Surrogate-model predictions

{"compound": "P6_3/mmc Be (0001)/R-3m Ba2NF (01-12)", "method": "ML-predicted r²SCAN+rVV10", "remark": "this method failed a lab check: work of separation", "ideal work of separation (W_sep) [J m⁻²]": 0.84}
{"compound": "I4_1md NbP (103)/R-3m RbHoS2 (10-14)", "method": "ML-predicted r²SCAN+rVV10", "remark": "this method failed a lab check: work of separation", "ideal work of separation (W_sep) [J m⁻²]": 0.63}
{"compound": "Pm-3m LaZn (110)/P2/c YTaO4 (001)", "method": "ML-predicted r²SCAN+rVV10", "remark": "this method failed a lab check: work of separation", "ideal work of separation (W_sep) [J m⁻²]": 1.42}
{"compound": "I4/mcm CoSn2(101) on Cmmm Nb5B6(010)", "method": "ML-predicted r²SCAN+rVV10", "ideal work of separation (W_sep) [J m⁻²]": 3.33}
{"compound": "R-3c Al2O3 (0001)/Pnma PbBr2 (001)", "method": "ML-predicted r²SCAN+rVV10", "ideal work of separation (W_sep) [J m⁻²]": 0.89}
{"compound": "Fm-3m Ni (111)/P6_3/mcm Y5Ge3 (10-10)", "method": "ML-predicted r²SCAN+rVV10", "ideal work of separation (W_sep) [J m⁻²]": 3.48}
{"compound": "I4/mcm Nb5Ge3 (110)/Pm-3m RuAl (100)", "method": "ML-predicted r²SCAN+rVV10", "ideal work of separation (W_sep) [J m⁻²]": 5.66}
{"compound": "Fd-3m ZnAl2S4 (110)/Pnma ScAlO3 (100)", "method": "ML-predicted r²SCAN+rVV10", "ideal work of separation (W_sep) [J m⁻²]": 1.04}
{"compound": "Fd-3m LiGa (111)/Pm-3m VIr3 (100)", "method": "ML-predicted r²SCAN+rVV10", "ideal work of separation (W_sep) [J m⁻²]": 3.44}
{"compound": "V (110) on rock salt-type NaCl (110)", "method": "ML-predicted r²SCAN+rVV10", "remark": "this method failed a lab check: a work of adhesion's change between two substrates", "separation work [J m⁻²]": 0.76}
{"compound": "Pnma NiGe (001)/P-31m Ta2N (10-10)", "method": "ML-predicted r²SCAN+rVV10", "ideal work of separation (W_sep) [J m⁻²]": 3.13}
{"compound": "P6/mmm AlB2 (0001)/F-43m InAs (100)", "method": "ML-predicted r²SCAN+rVV10", "remark": "this method failed a lab check: work of separation", "ideal work of separation (W_sep) [J m⁻²]": 1.56}